Estimates, from a fitted model

Columns: ML-estimated band-gap energy [eV]; ML-estimated formation enthalpy [eV/atom]; ML-estimated volume per atom [Å³]; ML-estimated static dielectric constant
In0.8Ga0.2Sb0.44As0.56 (F-43m, cubic), 0.28 -0.22 29.4 15.6
InAgHg2O4, 1.91 -0.83 15.57 9.4
CaSMo2O9, 3.38 -2.10 14.28 8.4
Na2Y2GeCu3O8, 2.28 -2.18 13.02 12.2
AgGa0.18Lu0.82Te2, 0.98 -0.83 28.5 16.0
O6AgTe1.8As0.2, 2.48 -0.97 13.60 13.2
CsPb2Cl2.79Br2.21 (I4/mcm, tetragonal), 4.07 -1.40 31.6 24.2
EuIr4In1.9Ca0.1Ge4 (I-42m), 0.28 -0.55 18.85 30.5
CsEr0.1Lu0.9Se2, 3.04 -1.93 31.1 11.2
Li0.56Zn0.2Ga0.44Ge1.8N3 (Cmc21, orthorhombic), 3.52 -0.48 11.53 9.7
Li3SBr (Pm-3m), 4.89 -1.58 17.84 11.0
La0.4Pr0.6O0.7H1.6, 2.58 -1.75 13.12 22.0
EuV2AlO8, 2.85 -2.96 12.98 10.5
Rb3Hg2I3O5, 2.99 -1.12 26.6 7.6
Li2EuSiS4, 2.68 -1.62 20.2 9.9
Y(CuS)3, 1.67 -1.05 17.66 13.9
Ag2Ir2Mg2P2S11, 2.07 -0.63 19.93 10.5
Zn0.01Cd0.99O, 2.44 -1.33 12.92 18.5
Ca0.8Ba0.2Se, 3.61 -2.29 28.1 10.5
Fe0.9409Cu0.0291Se2, 0.92 -0.37 16.83 22.5
Br2In2O9Pd, 2.52 -0.66 15.54 8.2
KCaScSi2O7, 6.35 -3.33 13.04 10.0
Rb1.85Cs0.15TiBr6 (Fm-3m, cubic), 1.67 -1.72 32.6 8.7
CuHfSeS, 1.28 -1.18 19.73 19.5